Formula  Method  Remark  Electron barrier [eV]
Ge/a-Ti0.7Hf0.3O1.71N0.19 interface  ML-r2SCAN with hybrid band edges, after melting in r2SCAN  this method failed a lab check  1.19